formula	symmetry	system	method	remark	result
post-perovskite CaPtO$_{3}$(110) with a trigonal CaCd$_{2}$As$_{2}$(10$\bar{1}$1) overlayer	-	-	ML-r2SCAN+rVV10	this method failed a lab check	work of separation 1.7 J/m^2
Sc$_{8}$C$_{3}$N$_{4}$	No. 166	-	ML-DFT (PBEsol)	-	K$_{0}$ 160 GPa
amorphous Sb41Se45Te14	-	-	ML-r2SCAN+rVV10	a learned potential made the glass	energy of formation from the elements -0.1 eV/atom
body-centered cubic vanadium	-	isolated Zn solute atom	ML-DFT (r2SCAN)	-	ΔH$_{sol}$ (elemental solute reference) -0.1 eV
Ti$_{82}$Mo$_{18}$ glass	-	-	ML-DFT (r2SCAN)	a learned potential made the glass; the modulus is about 15% above a fully relaxed glass's	Young's modulus E 92 GPa
Zr-terminated CaZrO$_{3}$(010) (orthorhombic perovskite structure) covered by Rh(111)	-	-	ML-r2SCAN+rVV10 with HSE06 band edges	-	Schottky barrier Φ$_{n}$ 2.7 eV
amorphous S$_{44}$As$_{38}$Te$_{10}$Ge$_{8}$	-	-	an ML model of a learned potential	-	density 3.5 g/cm³
SrICl	No. 1	-	ML-hybrid DFT (HSE06)	-	predicted energy gap 5.2 eV